Li6Zr14N21 (space group P-3), (0001) surface | ML-r2SCAN | surface energy: 0.65 J/m²
Sr2Ga5Sn (space group Cmcm), (010) surface | ML-PBEsol | surface energy: 0.70 J/m²